Surrogate-model predictions

Formula, Space group, System, Functional, Remark, Result
α-quartz germanium dioxide, P3121, C(i)-C(O), surrogate HSE, shallow levels aren't counted, (1+/0) thermodynamic transition level above the valence band edge 3.5 eV
monoclinic zirconia, -, complex formed by vanadium in an interstitial position and Zr-site Mg, ML-estimated HSE, shallow levels aren't counted, (1-/2-) thermodynamic transition level above the valence band edge 4.61 eV
low quartz (silica), -, Li(i)-F(i), ML-estimated HSE, shallow levels aren't counted, (1+/0) thermodynamic transition level above the valence band edge 0.77 eV
alpha-beryllium oxide, -, Va(Be)-Lu(Be), ML-estimated HSE, shallow levels aren't counted, (2+/1+) thermodynamic transition level above the valence band edge 0.41 eV
tetragonal strontium titanate, I4/mcm, Mo(Sr)-Hf(Sr), ML-predicted HSE, shallow levels aren't counted, (5+/4+) thermodynamic transition level above the valence band edge 1.53 eV
HZO, Pc, "N(O)-In(Hf), an ordered alloy", ML-HSE, shallow levels aren't counted, (0/2-) thermodynamic transition level above the valence band edge 2.18 eV
rutile TiO2, P42/mnm, Ba on Ti's site next to F on O's site, estimated HSE, shallow levels aren't counted, (2+/1+) thermodynamic transition level above the valence band edge 0.34 eV
ZB gallium arsenide, -, K(i)-Ge(Ga), ML-estimated HSE, shallow levels aren't counted, (2+/0) thermodynamic transition level above the valence band edge 1.23 eV